Within ML-r²SCAN+rVV10, Ag5Ti2F13 [P-1] is found to have a shear modulus G of 10.1 GPa. Sc3RuPt2 [P-3m1] was studied in ML-r2SCAN, where its shear modulus G equals 56 GPa. Within ML-r2SCAN, intermetallic Sr3CaPt2 [C2/m, no. 12] is found to have a shear modulus G of 13.1 GPa. Within ML-HSE06, CuNb2O6 [P-1] is found to have a shear modulus G of 51 GPa.